Values estimated by a neural network for possibly hypothetical materials (not calculations):

We ran ML-r²SCAN+rVV10 shifted to the HSE06 gap on CaCd2I6 [C2/m] and found that its n at 589 nm is 2.2.
We ran ML-r²SCAN+rVV10 shifted to the HSE06 gap on Ac$_2$FeS$_4$Se$_4$Sn$_2$ [P2$_1$2$_1$2$_1$] and found that its n at 589 nm is 2.8.
When Co$_2$H$_3$O$_7$Tc [P2$_1$/m] is calculated with ML-r²SCAN+U shifted to the HSE06 gap, the n at 589 nm is 2.2.
When SeBr4 [Ama2] is calculated with ML-r²SCAN+rVV10 shifted to the HSE06 gap, the n at 589 nm is 2.8.